Machine-learning estimates for known or invented materials (not first-principles results)

When SnNiLa2N [P2_1/m, No. 11] is calculated with ML-r²SCAN, the wavelength at the reflectance minimum is 509 nm.

When NiFe2V2Nb3Mg [Pmmn, No. 59] is calculated with ML-r²SCAN, the wavelength at the reflectance minimum is 443 nm.

When Y2Zn16Ga [R3m] is calculated with ML-r²SCAN, the wavelength at the reflectance minimum is 677 nm.

When IrMn5Pr2Se10 [P-4m2, No. 115] is calculated with ML-r²SCAN, the wavelength at the reflectance minimum is 575 nm.

When Nb3Al2In [Pm-3n] is calculated with ML-r²SCAN, the wavelength at the reflectance minimum is 504 nm.

When ZnCaLa2 [P4mm, No. 99] is calculated with ML-r²SCAN, the wavelength at the reflectance minimum is 573 nm.

We ran ML-r²SCAN on Nb3Ru2Pt3 [Pca21] and found that its wavelength at the reflectance minimum is 537 nm.

We ran ML-r2SCAN+rVV10 on Y4AsPCa2 [P2/m] and found that its wavelength at the reflectance minimum is 495 nm.

We ran ML-r²SCAN on Al3Ti5 [P4/mmm, No. 123] and found that its wavelength at the reflectance minimum is 468 nm.

We ran ML-r²SCAN on Ag12Ni3ZnMg10Pr2 [Immm, No. 71] and found that its wavelength at the reflectance minimum is 478 nm.

We ran ML-r²SCAN on SnNi2Fe3MnY [R-3m, No. 166] and found that its wavelength at the reflectance minimum is 482 nm.

When Ti4HfAs3 [Pnma, No. 62] is calculated with ML-r²SCAN, the wavelength at the reflectance minimum is 434 nm.

When CuBaS2 [P4/nmm, No. 129] is calculated with ML-r2SCAN+rVV10, the wavelength at the reflectance minimum is 559 nm.

When Rh5TaMg4 [P4/mmm, No. 123] is calculated with ML-r²SCAN, the wavelength at the reflectance minimum is 476 nm.

When La2Pd3PtGe4 [P-4m2] is calculated with ML-r²SCAN, the wavelength at the reflectance minimum is 438 nm.

When Mg6Sc3GaSi2Rh [P4/nmm, No. 129] is calculated with ML-r²SCAN, the wavelength at the reflectance minimum is 467 nm.

When RuHf7 [C2/m, No. 12] is calculated with ML-r²SCAN, the wavelength at the reflectance minimum is 504 nm.

When ZnAgBe5 [P4/mmm, No. 123] is calculated with ML-r²SCAN, the wavelength at the reflectance minimum is 510 nm.

We ran ML-r²SCAN on Co3SnY4 [P4/mmm, No. 123] and found that its wavelength at the reflectance minimum is 593 nm.

We ran ML-r²SCAN on Pt4Re4YCa [P4/mmm, No. 123] and found that its wavelength at the reflectance minimum is 531 nm.

When As6Pt5 [C2/m, No. 12] is calculated with ML-r²SCAN, the wavelength at the reflectance minimum is 545 nm.

When RuMnTaTi [F-43m, No. 216] is calculated with ML-r²SCAN, the wavelength at the reflectance minimum is 551 nm.

We ran ML-r²SCAN on GaRuY [P4/nmm, No. 129] and found that its wavelength at the reflectance minimum is 473 nm.

When Pt2Rh5Mn [I4/mmm, No. 139] is calculated with ML-r²SCAN, the wavelength at the reflectance minimum is 437 nm.